Machine-learning estimates, not calculations

Within surrogate r2SCAN+rVV10, P42/ncm AuI(001) on F-43m CdS(110) is found to have a W_sep of 0.2 J m⁻². Within surrogate r2SCAN+rVV10, the interface between Bi (0001) and B-terminated VB2 (0001) (aluminium diboride type) (remark: this method has passed no lab check, and failed one on pairs that react) is found to have a W_sep of 0.9 J m⁻².